| crystal | symmetry | functional | cohesive energy of the solid [eV per atom] |
|---|---|---|---|
| Ga20Ti18Sc9N18 | #55 | ML-DFT (r2SCAN) | 5.3 |
| Mg5Pd4Al | P4/mmm | ML-DFT (r2SCAN) | 3.4 |
| Al4LiFrSb2Te4 | #5 | ML-DFT (r2SCAN) | 3.2 |
| Cd12Hf4Sr4B5N15 | #160 | ML-DFT (r2SCAN) | 4.6 |
| BiIn15As16 | #217 | ML-DFT (r2SCAN) | 2.9 |
| Sc4HfAg | P4/mmm | ML-DFT (r2SCAN) | 4.3 |
| CaPt11Zn | C2/m | ML-DFT (r2SCAN) | 5.4 |
| BiAs5 | #2 | ML-r2SCAN+rVV10 | 2.9 |
| KAuCd3 | I4mm | ML-DFT (r2SCAN) | 1.7 |
| CeK2I2Br4 | #20 | ML-r2SCAN+rVV10 | 3.4 |
| WCaSiN4 | #91 | ML-DFT (r2SCAN) | 5.7 |
| LiTiRhSi | F-43m | ML-DFT (r2SCAN) | 4.9 |
| Ga3Pt4YCa2 | #115 | ML-DFT (r2SCAN) | 5.0 |
| PdSrO3 | #221 | ML-DFT (r2SCAN) | 4.4 |
| ZrHf2K6Se6Cl3 | #162 | ML-r2SCAN+rVV10 | 4.2 |
| TiCo3W2 | #194 | ML-DFT (r2SCAN) | 5.9 |